Output of a DFT surrogate for possibly hypothetical materials

* SrCaHgF6 in P-31m: ML-r2SCAN meta-GGA hole Frohlich coupling 15.8
* Bi4Nb2O11 in Cm: ML-r2SCAN meta-GGA hole Frohlich coupling 4.9
* Ba6Ca7F26 in Immm: ML-r2SCAN meta-GGA hole Frohlich coupling 18.7
* Ba3Nb2Ge2O12 in P-3m1: ML-r2SCAN meta-GGA hole Frohlich coupling 3.9
* Na2P3 in Fmmm: ML-r2SCAN+rVV10 and r2SCAN hole Frohlich coupling 1.22
* Cs3Gd2I9 in R-3c: ML-r2SCAN+rVV10 and r2SCAN hole Frohlich coupling 4.7
* BaTi(PO4)2 in C2/c: ML-r2SCAN meta-GGA hole Frohlich coupling 8.5
* KSi3NbO9 in P-6c2: ML-r2SCAN meta-GGA hole Frohlich coupling 6.5
* LiScSe2 in R-3m: ML-r2SCAN meta-GGA hole Frohlich coupling 1.51
* AmSc3(BO3)4 in C2/c: ML-r2SCAN meta-GGA hole Frohlich coupling 7.7
* Ba4SbAsO in I4mm: ML-r2SCAN+rVV10 and r2SCAN hole Frohlich coupling 1.51
* calcium selenite (CaSeO3) in Pc: ML-r2SCAN+rVV10 and r2SCAN hole Frohlich coupling 6.8